Estimated by a model fitted to DFT

bulk hexagonal BN, La at a B site next to Nb in place of one B atom by surrogate HSE06 → binding energy of the -1 complex 1.3 eV
β-Ga2O3, Al in place of one Ga atom paired with a Cr interstitial by ML-predicted HSE06 → binding energy (positive if they attract) (Al_Ga(0) + Cr_i(+3) → Al_Ga–Cr_i(+3)) 0 eV
beta-Si3N4, Lu on Si's site next to interstitial H by estimated HSE06 → binding energy (positive if they attract) (Lu_Si(-1) + H_i(+1) → Lu_Si–H_i(0)) 1.42 eV
monoclinic HfO2 (P21/c), Ba_Hf-Fe_Hf complex by ML-predicted HSE06 → defect-pair binding energy for Ba_Hf(0) + Fe_Hf(-1) → Ba_Hf–Fe_Hf(-1) 1.21 eV
alpha-quartz SiO2, Na interstitial immediately neighbouring a single O interstitial by ML-estimated HSE06 → binding energy (positive if they attract) (Na_i(+1) + O_i(-2) → Na_i–O_i(-1)) 2.9 eV
monoclinic ZrO2, Al on Zr's site next to W on Zr's site by ML-predicted HSE06 → binding energy for Al_Zr(-1) + W_Zr(+1) → Al_Zr–W_Zr(0) 0.41 eV
SiGe, ordered as zinc blende (the real alloy is random), one B atom in place of a host Ge atom next to one K atom in an interstitial position by ML-estimated HSE06 → E_B (neutral) 1.42 eV
anatase TiO2, 1NN complex of a vacancy left by a missing Ti atom with an extra Na atom between lattice sites by ML-HSE06 → binding energy for v_Ti(-4) + Na_i(+1) → v_Ti–Na_i(-3) 1.25 eV
bixbyite In2O3, nearest-neighbor pair of a Sr_In substitution and calcium at an indium site by ML-estimated HSE06 → reaction energy gain for Ca_In(0) + Sr_In(+1) → Ca_In–Sr_In(+1) 1.01 eV
zinc-blende CdTe, Al at a site normally held by Cd directly beside the Cl-on-Te substitution by surrogate HSE06 → binding energy of the complex formed via Al_Cd(+1) + Cl_Te(+1) + 2 e⁻ → Al_Cd–Cl_Te(0) 0 eV
zircon, ZrSiO4, Mg substituting for Si and La substituting for Si on neighbouring sites by estimated HSE06 → binding energy when E_F lies at mid-gap -0.5 eV
A-type La2O3, Ta occupying one La site next to one Sc atom in place of a host La atom by ML-estimated HSE06 → binding energy of the pair in charge state -2 0.28 eV
C (Fd-3m), complex of an Al_C substitution and a Ni_i interstitial by estimated HSE06 → neutral complex dissociation energy 3.29 eV
alpha-Ge, one Cl atom in an interstitial position adjacent to one H atom in an interstitial position by ML-estimated HSE06 → binding energy (positive if they attract) (Cl_i(+1) + H_i(-1) → Cl_i–H_i(0)) 1.39 eV
corundum (Al2O3), Be_i defect with N at a site normally held by O as its nearest neighbour by ML-HSE06 → binding energy of the +2 complex 0.3 eV
α-quartz GeO2 (P3121), substitutional zinc on the germanium sublattice beside a nitrogen atom occupying an oxygen site by surrogate HSE06 → binding energy (positive if they attract) (N_O(0) + Zn_Ge(-2) → N_O–Zn_Ge(-2)) 0.12 eV
4H-SiC, nearest-neighbour pair of P substituting for C and Bi at a site normally held by C by ML-HSE06 → neutral binding energy 0.88 eV
zinc-blende BAs, complex of the As vacancy and an O_i interstitial by ML-estimated HSE06 → binding energy (positive if they attract) (between neutral defects) 2.63 eV
w-AlN, vacancy of Al next to interstitial N by ML-HSE06 → pair binding energy (v_Al(-1) + N_i(+1) → v_Al–N_i(0)) 4.18 eV
HfZrO4 (Pc), complex of substitutional Mg on the Zr sublattice and substitutional Zn on the Hf sublattice, an ordered alloy by estimated HSE06 → complex binding energy with E_F at the conduction band's bottom -0.59 eV
tetragonal rutile SnO2, Si on the O sublattice directly beside the As_Sn substitutional defect by ML-predicted HSE06 → energy released by the reaction As_Sn(+1) + Si_O(-1) → As_Sn–Si_O(0) 1.88 eV
rock-salt MgO, single K atom replacing Mg paired with the O vacancy at nearest-neighbour distance by surrogate HSE06 → complex binding energy, K_Mg(-1) + v_O(+1) → K_Mg–v_O(0) 1.54 eV
silicon, Te substituting for Si as a nearest neighbour of one Pd atom in place of a host Si atom by estimated HSE06 → E_B (neutral) 1.65 eV
zinc-blende GaAs (F-43m), substitutional La on the Ga sublattice beside substitutional F on the As sublattice by ML-predicted HSE06 → binding energy (positive if they attract) (between neutral defects) 1.33 eV